Output of a DFT surrogate for known or invented materials

NbPd₃ [I4/mmm, No. 139], neutral Vac_Pd center, Pd-rich limit by ML-r²SCAN => ΔE_f 2.03 eV
LuScO2I2 [C2/m] by ML-r2SCAN+rVV10 => effective hole mass 0.83 mₑ
Hf₂O₂F₃ [C2/c, No. 15] by ML-r²SCAN => bulk modulus B 166 GPa
YBrCl2 [C2/m] by ML-r2SCAN+rVV10 => predicted band gap E_g 4.64 eV
(101̄7) ScTa₂Nb₃ surface [R3m, No. 160] by an ML model of the study of adsorption in HSE06+D4 (starting from r2SCAN's structures) => S* adsorption energy ΔE_ads (hybrid DFT, HSE06+D4) -3.88 eV
LaNiSiN [P4/nmm] by ML-r²SCAN => predicted band gap E_g 0.00 eV
Li6SeS2 [I4/mmm] by ML-r²SCAN => effective hole mass 1.12 mₑ
YAl₂CrO₆ [C2, No. 5] by ML-r²SCAN => effective hole mass 9.4 mₑ